Formula, Space group, Case, Theory, Remark, Transition level above valence band (+1/0) [eV]
Ca3Zr2SnN6, "C2/m, No. 12", V_N, ML-r2SCAN with HSE06 band edges, further charges may be stable, 2.02